ML-r²SCAN with HSE06's shift gives amorphous Hf52Si28La20 oxide (remark: a learned potential made the glass; this method failed a lab check) an estimated band gap energy by the Tauc method of 5.8 eV.
ML-r²SCAN with HSE06's shift gives amorphous In37Ge37Al26 oxide (remark: a learned potential made the glass; this method failed a lab check) an estimated band gap energy by the Tauc method of 3.3 eV.
ML-r²SCAN with HSE06's shift predicts that a-(Ta2O5)0.95(Ga2O3)0.05 (remark: a learned potential made the glass; this method failed a lab check) has an estimated band gap energy by the Tauc method of 4.7 eV.
ML-r²SCAN with HSE06's shift gives a-(SnO2)0.45(SiO2)0.41(WO3)0.14 (remark: a learned potential made the glass; this method failed a lab check) an estimated band gap energy by the Tauc method of 3.9 eV.